crystal  space group  case  functional  IP [eV]
RaAg$_{2}$SnS$_{4}$  P3$_{1}$21  (10$\bar{1}$0) face  ML-r²SCAN  4.93